Surrogate-model predictions

With ML-estimated r²SCAN+rVV10, we obtain for the Ti3AlN(100)/BaWO4(001) interface (remark: this method failed a lab check: work of separation) a work of separation of 1.37 J/m².

With ML-estimated r²SCAN+rVV10, we obtain for the Cu(111)/Na2O(111) interface (remark: this method failed a lab check: work of separation) a work of separation of 0.57 J/m².

With ML-estimated r²SCAN+rVV10, we obtain for the ZrNi3(10-10)/Lu(10-10) interface a work of separation of 4.17 J/m².

With ML-estimated r²SCAN+rVV10, we obtain for the NiSi2(111)/HgF2(111) interface (remark: this method failed a lab check: work of separation) a work of separation of 2.13 J/m².